Surrogate-model predictions

At the ML-r²SCAN+rVV10 level, the RbCaF$_3$(110)/RuSb$_2$(110) interface shows an interface separation energy of 0.44 J/m2. According to ML-r²SCAN+rVV10, the Hf$_2$Te(001)/Ir$_3$Si(001) interface has an interface separation energy of 2.92 J/m2. According to ML-r²SCAN+rVV10, C2/m Nb6C5(11-1) on P63/mmc Mo2GaC(0001) has an interface separation energy of 4.29 J/m2. According to ML-r²SCAN+rVV10, Fm-3m ThN(111) on P-3m1 TiSe2(0001) has an interface separation energy of 2.92 J/m2. According to ML-r²SCAN+rVV10, the TaGe$_2$(10$\bar{1}$1)/TaSi$_2$(0001) interface has an interface separation energy of 3.1 J/m2. At the ML-r²SCAN+rVV10 level, the HfC(100)/Ca$_2$Ge(001) interface (remark: this method failed a lab check: work of separation) shows an interface separation energy of 1.26 J/m2. At the ML-r²SCAN+rVV10 level, the MgB$_2$(0001)/Hf$_5$Al$_3$N(0001) interface shows an interface separation energy of 5.83 J/m2. According to ML-r²SCAN+rVV10, the Au(001)/CoSi$_2$(111) (fluorite type) interface (remark: this method has passed no lab check, and failed one on pairs that react) has a work of interfacial separation per unit area of 2.69 J/m2.